Estimates from a network trained on simulations for known or invented materials (not calculations):

[ML-DFT (r2SCAN)] Gd1 N4 Nb1 Zn2 (space group No. 31): average electron effective mass = 1.15 m_e
[ML-DFT (r2SCAN)] Mn1 O48 Sc23 Y8 (space group No. 1): average electron effective mass = 21.9 m_e
[ML-DFT (r2SCAN)] Ca1 F6 K2 Pb1 (space group No. 14): average electron effective mass = 1.25 m_e
[ML-r2SCAN+rVV10] Br3 Cl6 F3 N4 P2 S15 (space group No. 1): average electron effective mass = 5.3 m_e
[ML-r2SCAN+rVV10] B1 Be2 F2 O3 Rb1 (space group No. 155): average electron effective mass = 0.56 m_e
[ML-HSE06 with spin-orbit coupling where it matters, over all directions] As1 Bi1 Ir2 Zr2 (space group No. 6): average electron effective mass = 0.132 m_e
[ML-r2SCAN+rVV10] Ag1 Ba1 La1 S1 Te2 (space group No. 63): average electron effective mass = 0.57 m_e
[ML-DFT (r2SCAN)] Al6 Cd4 O13 (space group No. 45): average electron effective mass = 0.38 m_e
[ML-r2SCAN+rVV10] C₁₂H₁₈Cl₂As₂PdS (space group No. 2): average electron effective mass = 5.5 m_e
[ML-DFT (r2SCAN)] Nb2 O14 Pb3 U1 Zn3 (space group No. 150): average electron effective mass = 23.2 m_e
[ML-r2SCAN+rVV10] O8 P2 Pd1 Rb4 (space group No. 2): average electron effective mass = 11.6 m_e
[ML-r2SCAN+rVV10] ScTiSbO6 (space group P42nm): average electron effective mass = 1.43 m_e
[ML-r2SCAN+rVV10] Br12 Cs1 Cu4 Rb3 (space group No. 13): average electron effective mass = 4.9 m_e
[ML-r2SCAN+rVV10] Ba3 Hf2 O7 (space group No. 139): average electron effective mass = 0.63 m_e
[ML-r2SCAN+U] Fe2 O9 P2 Sr1 (space group No. 62): average electron effective mass = 11.2 m_e
[ML-r2SCAN+rVV10] C19H25VO8 (space group P1): average electron effective mass = 25.5 m_e
[ML-r2SCAN+rVV10] Cs1 Rb3 Se2 (space group No. 26): average electron effective mass = 0.30 m_e
[ML-r2SCAN+rVV10] Cl6 I2 Mn5 Tc1 (space group No. 164): average electron effective mass = 2.9 m_e
[ML-DFT (r2SCAN)] PbCaOS (space group Cmcm): average electron effective mass = 0.41 m_e
[ML-r2SCAN+rVV10] Cl6 Hf1 Na1 Tl1 (space group No. 163): average electron effective mass = 2.68 m_e
[ML-DFT (r2SCAN)] Na2 S3 Sn2 (space group No. 12): average electron effective mass = 0.39 m_e
[ML-DFT (r2SCAN)] In1 La3 O6 (space group No. 36): average electron effective mass = 0.58 m_e
[ML-DFT (r2SCAN)] Bi1 O6 Sr2 Ta1 (space group No. 65): average electron effective mass = 0.65 m_e
[ML-DFT (r2SCAN)] CaBi2Se4 (space group Cm): average electron effective mass = 0.247 m_e